# Estimates from a network trained on simulations (not first-principles results)

Compound, Space group, Case, Theory, Remark, Result
InAsS₄, "I4̄, #82", sulfur-site nitrogen (N_S), ML-r2SCAN+rVV10 with HSE06 band edges, further charges may be stable, transition level above valence band (0/-1) 1.26 eV
ordered Mg₀.₈Zn₀.₂Se, "R3m, #160", zinc-site silver (Ag_Zn), "an ML model of the study of a defect (r2SCAN+rVV10, against HSE06's band edges, with one trapped carrier's self-interaction removed)", further charges may be stable, "defect's formation energy in mid-gap, under the growth that favours it 0.39 eV"
Cd₀.₅Mg₀.₅Te/zinc selenide (substrate: CdTe(001)), -, -, ML-HSE06 + SOC, this method failed a lab check, hole barrier from the first layer into the second -0.15 eV
"a-Si–Ti–Y–O–N (19.6 at.% Si, 10.2 at.% Ti, 6.5 at.% Y, 52.2 at.% O and 11.5 at.% N)", -, -, ML-r2SCAN+rVV10, a learned potential made the glass, formation energy -2.87 eV/atom
RbNaTlCl₅, "Imm2, #44", -, ML-DFT (r2SCAN), -, mean electron effective mass 0.74 m_e
GdZrO4, P1, -, ML-DFT (r2SCAN), without LO-TO splitting, highest zone-center phonon frequency 836 cm-1
PrSb₃O₉, "P1̄, #2", -, ML-DFT (r2SCAN), -, hole mass 5.7 m_e
BaAu₂GeSe₄, "I222, #23", (001)-oriented surface, ML-r2SCAN+rVV10, -, surface energy 0.33 J/m2